Predictions of a model fitted to DFT for possibly hypothetical materials (not first-principles results)

With ML-r2SCAN meta-GGA, we obtain for CaSnAs2 in I-42d a predicted band gap of 1.05 eV.
With ML-DFT (PBEsol), we obtain for HgZn4 in R-3m a resistivity at 300 K of 9.1 μΩ cm.
Calculations on the CuReO4(110) surface in P-43m with ML-r2SCAN+U+rVV10 yield an ionization potential of 7.04 eV.
Calculations on vanadium diselenide/1L-ZrS2 with ML-r2SCAN+rVV10 yield a unrelaxed work of separation of 0.26 J/m².
With ML-r2SCAN meta-GGA, we obtain for Cs3RbPb2Ge2 in P-42c (temperature: 300) a mean lattice thermal conductivity with one isotope of each element at 300 K by the Boltzmann equation in r2SCAN of 0.240 W/(m K).
Calculations on Ag3RuO3N3 in C2/m with ML-r2SCAN meta-GGA yield a plasma frequency of 1.60 eV.
Calculations on a-(Al2O3)0.681(TiO2)0.185(SrO)0.134 with ML-r2SCAN meta-GGA (remark: a learned potential made the glass) yield a static dielectric constant of 10.2.
With ML-HSE06 with spin–orbit coupling, we obtain for SrMgCdP2 in Cm a hole mass of 0.54 m_e.